Rough figures, taken from calculations and perturbed at random

ferroelectric orthorhombic hafnium oxide, carbon–silicon defect pair (C_O–Si_Hf) by approximate DFT-HSE06 => binding energy (positive if they attract) (Fermi level at mid-gap) 3.04 eV
wurtzite gallium nitride (space group P6_3mc, hexagonal), boron–beryllium defect pair (B_Ga–Be_Ga) by approximate DFT-HSE06 => binding energy (positive if they attract) (between neutral defects) 0.68 eV
ceria (CeO2) (space group Fm-3m), Sc on Ce's site next to a vacancy of O by approximate DFT-HSE06 => binding energy (positive if they attract) (Fermi level at mid-gap) 0.6 eV
2H-molybdenum disulfide, oxygen–tantalum defect pair (O_S–Ta_Mo) by approximate DFT-HSE06 => binding energy (positive if they attract) (O_S(0) + Ta_Mo(-1) → O_S–Ta_Mo(-1)) 0.39 eV
sinoite (disilicon dinitride oxide), aluminum–phosphorus defect pair (Al_Si–P_Si) by approximate DFT-HSE06 (remark: some electrons of P_Si(-3) may be the host's own) => binding energy (positive if they attract) (Fermi level at the conduction band's bottom) -1.75 eV
α-Al2O3 (space group R-3c), F on O's site next to interstitial H by approximate DFT-HSE06 => binding energy (positive if they attract) (F_O(+1) + H_i(+1) → F_O–H_i(+2)) 0.23 eV
IGZO (space group P2/m, monoclinic), aluminum–silicon defect pair (Al_Ga–Si_Ga), ordered alloy by approximate DFT-HSE06 => binding energy (positive if they attract) (Fermi level at mid-gap) -0.28 eV
anatase titanium dioxide (space group I4_1/amd, tetragonal), aluminum–fluorine defect pair (Al_Ti–F_O) by approximate DFT-HSE06 => binding energy (positive if they attract) (between neutral defects) 3.35 eV